Estimated by a model fitted to DFT

- wurtzite GaN (space group P63mc), interstitial Mn next to interstitial vanadium (V, which isn't a vacancy): ML-predicted DFT-HSE06 pairing energy (neutral defects, positive = bound) 1.22 eV
- 3C-SiC, Sc atom occupying a Si site next to interstitial H: ML-estimated HSE06 binding energy at E_F = the valence band's top 1.3 eV
- β-Ga2O3 (space group C2/m), Na_i defect directly beside one P atom in place of a host Ga atom: estimated HSE06 neutral binding energy 0.38 eV
- monoclinic ZrO2, Si at an O site beside a Sc_Zr substitution: estimated HSE06 complex binding energy, Sc_Zr(-1) + Si_O(+6) → Sc_Zr–Si_O(+5) 1.85 eV
- bulk 2H-MoS2, C-on-S substitution directly beside one K atom in an interstitial position: surrogate HSE06 defect-pair binding energy for C_S(-1) + K_i(+1) → C_S–K_i(0) 0.73 eV
- germanium, As on Ge's site next to interstitial Ge: estimated HSE06 binding energy for all-neutral constituents 0.52 eV
- zinc-blende GaAs, barium in place of one gallium atom beside an aluminum atom occupying a gallium site: ML-predicted HSE06 binding energy (positive if they attract) (between neutral defects) 0.18 eV
- monoclinic HfO2, Be replacing a Hf atom next to N substituting for O: estimated HSE06 binding energy (positive if they attract) (between neutral defects) 3.31 eV
- rock-salt MgO, In atom occupying a Mg site paired with an O vacancy: surrogate HSE06 charge-neutral pair binding energy 1.44 eV
- zinc-blende SiGe (space group F-43m), 1NN complex of interstitial N with the Co_i defect, an ordered alloy: ML-HSE06 charge-conserving binding energy for Co_i(+1) + N_i(-1) → Co_i–N_i(0) 1.08 eV
- wurtzite AlN, interstitial Fe atom paired with the Zr_Al substitutional defect at nearest-neighbour distance: ML-HSE06 defect-pair binding energy for Zr_Al(-1) + Fe_i(0) → Zr_Al–Fe_i(-1) 1.05 eV
- tetragonal SnO, Y on Sn's site next to interstitial Fe: ML-HSE06 Fermi-level-dependent binding energy at the conduction band's bottom 0.16 eV
- B4 ZnO, one Be atom in place of a host Zn atom as a nearest neighbour of the Nb-on-Zn substitution: ML-HSE06 binding energy (positive if they attract) (Be_Zn(0) + Nb_Zn(+2) → Be_Zn–Nb_Zn(+2)) 0.19 eV
- silicon, complex of interstitial Mn and an extra, interstitial O atom: ML-estimated HSE06 binding energy when E_F lies at mid-gap 0.83 eV
- CaF2 (space group Fm-3m), Sc_Ca substitutional defect adjacent to the Br-on-F substitution: ML-HSE06 energy released by the reaction Br_F(0) + Sc_Ca(+1) → Br_F–Sc_Ca(+1) 0.61 eV
- bulk 2H-WSe2, N_Se-P_Se pair: ML-HSE06 E_B (neutral) 0.37 eV
- α-Al2O3, Li on Al's site next to N on O's site: ML-estimated HSE06 binding energy (positive if they attract) (Li_Al(-2) + N_O(0) → Li_Al–N_O(-2)) 0.11 eV
- β-Si3N4, Si on the N site beside a Sb atom occupying a Si site: surrogate HSE06 pair binding energy at total charge -1 3.16 eV
- alpha-quartz SiO2 (space group P3221), nearest-neighbour pair of one Si atom in an interstitial position and Sr on the Si sublattice: estimated HSE06 complex binding energy for total charge -2 1.56 eV
- HfZrO4 (space group Pc), complex of a Sr atom occupying a Hf site and an O interstitial, an ordered alloy: surrogate HSE06 binding energy of the complex formed via Sr_Hf(0) + O_i(+2) → Sr_Hf–O_i(+2) 1.31 eV
- quartz-type GeO2, O vacancy beside Cl on the O site: ML-HSE06 binding energy (attraction positive) for Cl_O(+1) + v_O(+2) → Cl_O–v_O(+3) -0.75 eV
- cubic Y2O3, interstitial Cl and In occupying one Y site side by side: ML-estimated HSE06 fixed-charge binding energy (q = -2) 0.19 eV
- zinc-blende GaP (space group F-43m), aluminum at a gallium site paired with bromine on the phosphorus site: ML-estimated HSE06 E_B (neutral) 0.24 eV
- bixbyite In2O3, substitutional Cd on the In site with one La atom in place of a host In atom as its nearest neighbour: estimated HSE06 fixed-charge binding energy (q = 0) 0.32 eV